At the ML-r²SCAN with HSE06 band edges level, a lanthanum-on-zinc substitution in ZnSiAsP (I2<sub>1</sub>2<sub>1</sub>2<sub>1</sub>) (remark: further charges may be stable) shows a transition level ε(+1/0) measured from the VBM of 1.7 eV.
At the ML-hybrid DFT (HSE06) level, F on O's site in MgZn2O3 (Imm2) (remark: further charges may be stable) shows a transition level ε(+1/0) measured from the VBM of 3.2 eV.
According to ML-r²SCAN with HSE06 band edges, Ni on Ta's site in MgTa2O6 (P42/mnm) (remark: further charges may be stable) has a transition level ε(+1/0) measured from the VBM of 0.7 eV.
At the ML-r²SCAN+rVV10 with HSE06 band edges level, Ni on Mg's site in MgSe (P4222) (remark: further charges may be stable) shows a transition level ε(+1/0) measured from the VBM of 0.5 eV.
According to ML-r²SCAN with HSE06 band edges, Eu on Ca's site in Ba2CaTeO6 (Fm-3m) (remark: further charges may be stable) has a transition level ε(+1/0) measured from the VBM of 3.3 eV.
At the ML-DD-RSH-CAM level, an indium-on-cadmium substitution in stannite-type Cu<sub>2</sub>CdGeTe<sub>4</sub> (remark: further charges may be stable) shows a transition level ε(+1/0) measured from the VBM of 0.8 eV.
According to ML-r²SCAN with HSE06 band edges, a scandium-on-magnesium substitution in magnesium pyrophosphate (C2/m) (remark: further charges may be stable) has a transition level ε(+1/0) measured from the VBM of 5.9 eV.
At the ML-r²SCAN+rVV10 with HSE06 band edges level, a tellurium-on-mercury antisite in HgCd<sub>3</sub>Te<sub>4</sub> (P-43m) (remark: further charges may be stable) shows a transition level ε(+1/0) measured from the VBM of 0.3 eV.
At the ML-r²SCAN with HSE06 band edges level, interstitial Se in CaY14MnSe21O2 (I41/amd) (remark: further charges may be stable) shows a transition level ε(+1/0) measured from the VBM of 0.5 eV.
According to ML-hybrid DFT (HSE06), hydrogen in an interstitial position in Pb<sub>5</sub>Ti<sub>5</sub>O<sub>14</sub> (P1) (remark: further charges may be stable) has a transition level ε(+1/0) measured from the VBM of 1.1 eV.
At the ML-hybrid DFT (HSE06) level, Th on V's site in V2O5 (Pmmn) (remark: further charges may be stable) shows a transition level ε(+1/0) measured from the VBM of 1.6 eV.
According to ML-hybrid DFT (HSE06), a nitrogen interstitial in gallium nitride (P6<sub>3</sub>mc) (remark: further charges may be stable) has a transition level ε(+1/0) measured from the VBM of 2.0 eV.
At the ML-hybrid DFT (HSE06) level, Zr on Sc's site in CaSc2S4 (Pnma) (remark: further charges may be stable) shows a transition level ε(+1/0) measured from the VBM of 2.1 eV.
According to ML-r²SCAN with HSE06 band edges, an indium interstitial in β-indium(III) sulfide (remark: further charges may be stable) has a transition level ε(+1/0) measured from the VBM of 1.9 eV.
According to ML-DD-RSH-CAM, a tin-on-cadmium antisite in BeCdSn<sub>2</sub>N<sub>4</sub> (I-4) (remark: further charges may be stable) has a transition level ε(+1/0) measured from the VBM of 1.6 eV.
According to ML-hybrid DFT (HSE06), Mg on Cu's site in Cu7O3 (R-3) (remark: further charges may be stable) has a transition level ε(+1/0) measured from the VBM of 1.3 eV.
At the ML-DD-RSH-CAM level, interstitial N in Mg3WN4 (Pmn21) (remark: further charges may be stable) shows a transition level ε(+1/0) measured from the VBM of 1.9 eV.
At the ML-hybrid DFT (HSE06) level, N vacancy in ZnGaGeN3 (C222) (remark: further charges may be stable) shows a transition level ε(+1/0) measured from the VBM of 2.7 eV.
According to ML-r²SCAN with HSE06 band edges, a tin-on-boron substitution in silver orthoborate (R-3c) (remark: further charges may be stable) has a transition level ε(+1/0) measured from the VBM of 1.1 eV.
According to ML-r²SCAN with HSE06 band edges, Ge on Bi's site in BiAsO4 (P21/c) (remark: further charges may be stable) has a transition level ε(+1/0) measured from the VBM of 2.2 eV.
At the ML-r²SCAN+rVV10 with HSE06 band edges level, a vacancy on the selenium sublattice in MgHgCd<sub>2</sub>Se<sub>4</sub> (I-42m) (remark: further charges may be stable) shows a transition level ε(+1/0) measured from the VBM of 1.0 eV.
At the ML-r²SCAN with HSE06 band edges level, a vacancy on the boron sublattice in BAsP (P3m1) (remark: further charges may be stable) shows a transition level ε(+1/0) measured from the VBM of 0.1 eV.
According to ML-r²SCAN with HSE06 band edges, a zirconium-on-erbium substitution in ErMoO<sub>4</sub>Cl (C2/m) (remark: further charges may be stable; 4f levels left out) has a transition level ε(+1/0) measured from the VBM of 2.6 eV.
At the ML-hybrid DFT (HSE06) level, a nitrogen-on-selenium substitution in bismuth diselenide (C2/m) (remark: further charges may be stable) shows a transition level ε(+1/0) measured from the VBM of 0.2 eV.